crystal; space group; case; method; result
hexagonal Cr3V2I; P6_3/mmc; (10-10) surface plane; an ML model of the study of adsorption in HSE06+D4 (starting from r2SCAN+rVV10's structures); adsorption energy of O by HSE06+D4 -2.00 eV
Y3VPt12; P4/mmm; (212) surface; an ML model of the study of adsorption in HSE06+D4 (starting from r2SCAN's structures); adsorption energy of O by HSE06+D4 -0.68 eV
orthorhombic BiAl7Cu24; Imm2; (110) surface plane; ML-RPBE; adsorption energy of OH by RPBE -0.51 eV
rhombohedral CoCaAsTe; R3m; (0001) surface plane; ML-RPBE; adsorption energy of N by RPBE 0.88 eV